Approximate values from a learned model for real and hypothetical materials

Within ML-r²SCAN, BaCu5GaAs2 (P4/mmm) is found to have an absorptive part of the interband relative permittivity at 2 eV of 12.0.
NiV₆As (Immm, no. 71) was studied in ML-r²SCAN, where its absorptive part of the interband relative permittivity at 2 eV equals 30.2.
Within ML-r²SCAN, Co3AlRu (Cmcm) is found to have an absorptive part of the interband relative permittivity at 2 eV of 25.0.
Gd₂SiPRu₂ (I4/m, no. 87) was studied in ML-r²SCAN, where its absorptive part of the interband relative permittivity at 2 eV equals 18.4.